ML-r2SCAN+rVV10 gives double perovskite Ca$_2$InTaO$_6$ a modulus of elasticity in shear of 88 GPa.